Rough figures, taken from calculations and perturbed at random.

Modelling the LaOCl/MoS₂ vdW heterojunction (remark: this method failed a lab check: barrier for holes) with approximate r2SCAN+rVV10 with HSE06 band edges, one finds that the hole barrier from the lower sheet into the upper is about 2.0 eV.
Approximate HSE06 puts the transition level below conduction band (+1/-1) for Mg on In's site next to N on O's site in bixbyite In2O3 (Ia-3) at 0.3 eV.
Note that the approximate PBE0 transition level above valence band (-2/-3) for a nearest-neighbor Ca_Hf–W_Hf pair in monoclinic HfO₂ (P2₁/c, no. 14) is about 5.7 eV.
For migration of the Si interstitial in wurtzite AlN (neutral charge state), the approximate r²SCAN migration barrier (within the (0 0 1) plane) is about 0.64 eV.
The predicted electron barrier for the 6H-SiC(0001)/IrGa interface (remark: this method failed its lab check), using approximate r2SCAN with HSE06 band edges, is about 1.37 eV.
The binding energy (positive if they attract) (between neutral defects) that approximate HSE06 assigns to a nearest-neighbor Hf_Si–Kᵢ pair in α-quartz SiO₂ (remark: the host may rearrange around Hf_Si–K_i(0)) is 0.33 eV.
Result for the Mo₀.₂₅W₀.₇₅S₂/WSe₂ vdW heterojunction, approximate r2SCAN+rVV10 with HSE06 band edges level, electron barrier from the lower sheet into the upper: -0.43 eV.
Q: What is the approximate r²SCAN free energy of segregation to grain boundaries for As dissolved in Co (hcp) at 650 K? A: about -0.22 eV.
The approximate r2SCAN+rVV10 with HSE06 band edges prediction for the electron barrier from the lower sheet into the upper of the MoSTe/WSeTe vdW heterojunction is about 0.20 eV.
For the copper interstitial at the interface between Al₀.₂₅Ga₀.₇₅N and the GaN(0001) substrate (incorporated dose: 0.95x10^14 at/cm2), the segregation energy (from the interior of GaN) at the approximate r²SCAN level of theory is about 0.0 eV.
As for Ca migration by the interstitial mechanism in TiO2 (P42/mnm, rutile, charge +2) (remark: The test that the top is a first-order saddle didn't settle), the migration barrier (along [0 0 1]) with approximate r²SCAN comes out at about 1.3 eV.
